Formula, Symmetry, System, Method, Ionization potential [eV]
(011)-oriented Ba2Cd(HAsO4)2(H2AsO4)2 surface, P2_1/c, from the bulk band edges, ML-r²SCAN, 7.14